Machine-learning estimates for known or invented materials (not calculations):

Crystal; Space group; Case; Method; Ionization potential [eV]
MnMg2(AsO4)2; P-1; (010) surface, from the bulk band edges; ML-HSE; 6.95